Ag(111) (Fm-3m)/RbSmSe2(10-14) (R-3m) was studied in ML-r²SCAN+rVV10 with HSE06 band edges (remark: this method failed a lab check; 4f levels left out), where its n-type barrier height equals 0.68 eV.
Within ML-r²SCAN+rVV10 with HSE06 band edges, Pd4S(001) (P-421c)/MgTiO3(01-12) (R-3) (remark: this method failed a lab check) is found to have an n-type barrier height of 1.92 eV.
Pm-3m FeNi3(110) on Ia-3d Y3Al5O12(110) was studied in ML-r²SCAN+rVV10 with HSE06 band edges (remark: this method failed a lab check), where its n-type barrier height equals 2.29 eV.
Within ML-r²SCAN+rVV10 with HSE06 band edges, PtSe2(0001) (P-3m1)/CuAlSe2(103) (I-42d) (remark: this method failed a lab check) is found to have an n-type barrier height of 1.39 eV.